{"formula": "Ca2LaSc24Fe12 intermetallic", "sg": "I4/mmm", "xc": "ML-r²SCAN", "bare plasma frequency ω_pl [eV]": 1.58}
{"formula": "C5H6Br2O4", "sg": "C2/c", "xc": "ML-r2SCAN+rVV10", "m_h* [m₀]": 5.3}
{"formula": "Fm-3m LaSe(100) on I4/mmm Bi2O2Te(101)", "xc": "ML-r2SCAN+rVV10", "remark": "this method failed a lab check", "W_sep [J m-2]": 1.40}
{"formula": "amorphous Si0.63Hf0.37O0.8N0.8", "xc": "ML-r²SCAN", "remark": "a learned potential made the glass", "static dielectric constant ε_0": 11.6}
{"formula": "Ni7Pt4Se (nickel platinum selenide)", "sg": "P4/mmm", "case": "(001) surface", "xc": "ML-r²SCAN", "H adsorption energy (r2SCAN) [eV]": -0.15}
{"formula": "PdCs4Ge2O7", "sg": "P-1", "xc": "ML-r²SCAN", "m_h* [m₀]": 14.1}
{"formula": "MoPdCu3 intermetallic", "sg": "Pm-3m", "xc": "ML-r²SCAN", "bare plasma frequency ω_pl [eV]": 4.76}
{"formula": "RbBaAs (rubidium barium arsenide)", "sg": "F-43m", "xc": "ML-r²SCAN", "direction-averaged coefficient of linear thermal expansion (CLTE) at 300 K [×10⁻⁶ K⁻¹]": 16.6}
{"formula": "amorphous Si0.57Mg0.43O1.161N0.272", "xc": "ML-r2SCAN+rVV10", "remark": "a learned potential made the glass", "mass density (ρ) [g/cm^3]": 2.80}
{"formula": "In3Ra6As9O19", "sg": "R-3m", "case": "temp. 300 K", "xc": "ML-r2SCAN+rVV10", "isotopically pure lattice thermal conductivity [W/(m·K)]": 1.05}
{"formula": "C18H11F", "sg": "P2_1", "case": "(010) surface", "xc": "ML-r2SCAN+rVV10", "specific surface energy [J m-2]": 0.08}
{"formula": "V3Mo3Ru intermetallic", "sg": "Pbam", "xc": "ML-r²SCAN", "bare plasma frequency ω_pl [eV]": 5.35}
{"formula": "Mg4In2Sn9Au", "sg": "C2/m", "case": "(100) surface", "xc": "ML-r²SCAN", "work function [eV]": 4.14}
{"formula": "Mg0.0625Cd0.125Zn0.8125O/Al0.6875Ga0.3125N on Al0.5Ga0.5N(0001)", "xc": "ML-HSE06 + spin-orbit coupling", "remark": "this method failed a lab check", "barrier height for electrons going from Mg0.0625Cd0.125Zn0.8125O to Al0.6875Ga0.3125N [eV]": 1.48}
{"formula": "KPuF6 (potassium plutonium fluoride)", "sg": "R-3m", "xc": "ML-HSE", "electronic dielectric constant": 2.18}
{"formula": "amorphous Hf0.49La0.3Si0.18Al0.03O1.096N0.493", "xc": "ML-r²SCAN", "remark": "a learned potential made the glass", "static dielectric constant ε_0": 20.2}
{"formula": "RhSb2", "sg": "P21/c", "case": "neutral Sb vacancy, Sb-rich", "xc": "ML-r²SCAN", "ΔE_f [eV]": 3.02}
{"formula": "β-Ga2O3(010) covered by ScIn3", "xc": "ML-r2SCAN with HSE06 band edges", "remark": "this method failed a lab check", "n-type barrier height [eV]": 0.07}
{"formula": "Ti4Zn3Cu7Ir2 intermetallic", "sg": "P-62m", "xc": "ML-r²SCAN", "compression modulus [GPa]": 165}
{"formula": "SrTl(110) [Pm-3m] on a tantalum oxynitride (100) [P2_1/c] substrate", "xc": "ML-r2SCAN+rVV10", "remark": "this method failed a lab check", "W_sep [J m-2]": 1.49}
{"formula": "BaCa3F8 (barium calcium fluoride)", "sg": "Pm-3m", "case": "(110) surface, from the bulk band edges", "xc": "ML-r²SCAN", "VBM depth below vacuum [eV]": 7.37}
{"formula": "Gd5Sn3", "sg": "P63/mcm", "xc": "ML-r²SCAN", "ρ(300 K) [μΩ cm]": 112}
{"formula": "SnTeO4", "sg": "Pna2_1", "case": "temp. 300 K", "xc": "ML-r²SCAN", "isotopically pure lattice thermal conductivity [W/(m·K)]": 4.2}
{"formula": "TaRhAs (tantalum rhodium arsenide)", "sg": "F-43m", "xc": "ML-r²SCAN", "G [GPa]": 33.1}
{"formula": "LuIr2(110) [Fd-3m] on a Nb3Si2(100) [P4/mbm] substrate", "xc": "ML-r2SCAN+rVV10", "remark": "this method failed a lab check", "W_sep [J m-2]": 4.88}
{"formula": "Rb9La9Pa3Co6Ni5O37", "sg": "C2/m", "xc": "ML-HSE", "electronic dielectric constant": 3.92}
{"formula": "Sr2MnTe3 (strontium manganese telluride)", "sg": "Pnma", "xc": "ML-r2SCAN+rVV10", "compression modulus [GPa]": 34.5}
{"formula": "Ti13Co8In9 intermetallic", "sg": "R3m", "case": "(0001) surface", "xc": "ML-r²SCAN", "specific surface energy [J m-2]": 1.54}
{"formula": "indium tantalate (010) (wolframite type) with a ruthenium aluminide (110) overlayer", "xc": "ML-r2SCAN+rVV10", "remark": "this method failed a lab check", "W_sep [J m-2]": 1.70}
{"formula": "silicon", "sg": "Fd-3m", "case": "substitutional sulfur impurity", "xc": "ML-r2SCAN with HSE06 band edges", "remark": "further charges may be stable", "E(+1/0) - E_VBM [eV]": 0.77}
{"formula": "CaW2O6 (calcium tungsten oxide)", "sg": "P4_2/mnm", "case": "(100) surface", "xc": "ML-r²SCAN", "specific surface energy [J m-2]": 0.97}
{"formula": "calcium tungstate (001) (scheelite type) with a gold(001) overlayer", "xc": "ML-r2SCAN+rVV10", "remark": "this method failed a lab check", "W_sep [J m-2]": 0.46}